Estimated by a model fitted to DFT

Calculations on the Vac_O–K_i pair in low quartz (SiO2) with ML-predicted HSE yield a binding energy (positive if they attract) (Fermi level at the valence band's top) of -1.18 eV.
Calculations on O on Si's site next to S on C's site in 4H-SiC (P63mc) with surrogate HSE yield a binding energy (positive if they attract) (Fermi level at the valence band's top) of 0.1 eV.